Learned estimates of DFT results for possibly hypothetical materials

manganese zinc telluride Mn7ZnTe8 (P63/mmc, hexagonal), neutral tellurium vacancy (VTe), Te-rich growth conditions by ML-r²SCAN+rVV10 → formation energy 2.68 eV
barium zinc nitride Ba2ZnN2 (I4/mmm, tetragonal), substitutional terbium impurity at the barium site (TbBa) by ML-DD-RSH-CAM (remark: further charges may be stable; 4f levels left out) → transition level above valence band (+1/0) 1.66 eV
amorphous Sb94Sc6 oxide by ML-HSE06 (remark: a learned potential made the glass) → predicted gap with tail states 3.46 eV
P4/mbm KAlF4(001) on Fm-3m BaTe(100) by ML-r²SCAN+rVV10 with HSE06 band edges → valence offset (film less substrate) -4.02 eV